Learned estimates of DFT results for known or invented materials

Calculations on Ba12AgP2Au2Se2N [P2_1/c] with ML-r²SCAN+rVV10 yield a predicted band gap including spin-orbit coupling of 0.00 eV.
Calculations on Cs2PdTe3O12 [R-3m] with ML-DFT-HSE06 yield a predicted band gap including spin-orbit coupling of 2.73 eV.
With ML-DFT-r2SCAN, we obtain for S2Pd5Pt [Pbam] a predicted band gap including spin-orbit coupling of 0.00 eV.
Calculations on Sr3Ga4Si2Ir6 [P4/nmm] with ML-DFT-r2SCAN yield a predicted band gap including spin-orbit coupling of 0.00 eV.
With ML-DFT-r2SCAN, we obtain for ordered Mg1.75Zn0.25In3 [P-1] a predicted band gap including spin-orbit coupling of 0.00 eV.
Calculations on Ba3RhAs3 [Cmcm] with ML-DFT-r2SCAN yield a predicted band gap including spin-orbit coupling of 0.00 eV.
With ML-DFT-r2SCAN, we obtain for Ti6Nb3Pt13Au2 [P4/mmm] a predicted band gap including spin-orbit coupling of 0.00 eV.
Calculations on Ca2CoZnSb [P4/mmm] with ML-r²SCAN+rVV10 yield a predicted band gap including spin-orbit coupling of 0.00 eV.
Calculations on C2F10Cl2B2Pt [P4/mnc] with ML-r²SCAN+rVV10 yield a predicted band gap including spin-orbit coupling of 2.14 eV.
With ML-r²SCAN+rVV10, we obtain for Sc4PtSe3 [Cmmm] a predicted band gap including spin-orbit coupling of 0.00 eV.
With ML-DFT-HSE06, we obtain for C4H3CsN2O2S [P2/c] a predicted band gap including spin-orbit coupling of 4.10 eV.
Calculations on LiPr2CoO6 [I4/mmm] with ML-DFT-HSE06 (remark: 4f levels left out) yield a predicted band gap including spin-orbit coupling of 1.89 eV.
With ML-DFT-r2SCAN, we obtain for Mn3Au12Sb [P4/mmm] a predicted band gap including spin-orbit coupling of 0.00 eV.
With ML-DFT-r2SCAN, we obtain for ordered Mg1.5Zn0.5BeSe3 [P6_3cm] a predicted band gap including spin-orbit coupling of 2.88 eV.
With ML-DFT-r2SCAN, we obtain for Cu5Ir6Pt [Cmmm] a predicted band gap including spin-orbit coupling of 0.00 eV.
Calculations on GeTe7As3Pt6Au [P-1] with ML-r²SCAN+rVV10 yield a predicted band gap including spin-orbit coupling of 0.00 eV.
Calculations on RaSr2Tl6Cl12 [C2/m] with ML-DFT-HSE06 yield a predicted band gap including spin-orbit coupling of 4.21 eV.
With ML-DFT-HSE06, we obtain for TlIrBrCl [R-3m] a predicted band gap including spin-orbit coupling of 1.69 eV.
With ML-r²SCAN+rVV10, we obtain for Ca6RhPt [Amm2] a predicted band gap including spin-orbit coupling of 0.00 eV.
Calculations on KYSnS4 [P-3] with ML-DFT-HSE06 yield a predicted band gap including spin-orbit coupling of 3.12 eV.
Calculations on Li2SiS3 [Imm2] with ML-DFT-HSE06 yield a predicted band gap including spin-orbit coupling of 3.07 eV.
With ML-r²SCAN+rVV10, we obtain for C12H10Br3N2Sb [P-1] a predicted band gap including spin-orbit coupling of 1.80 eV.
With ML-DFT-HSE06, we obtain for Tl3Bi2InS6 [C2/m] a predicted band gap including spin-orbit coupling of 0.71 eV.
With ML-DFT-HSE06, we obtain for SrTe2F11 [Ibam] a predicted band gap including spin-orbit coupling of 0.19 eV.